Estimated by a model fitted to DFT

When a PdTe₂(0001)/V₂GaC(0001) junction is calculated with surrogate r2SCAN+rVV10, the work of separation per unit area is 2.94 J/m^2.
We ran surrogate r2SCAN+rVV10 on a NiB(010)/ScAl₃(111) junction and found that its work of separation per unit area is 2.95 J/m^2.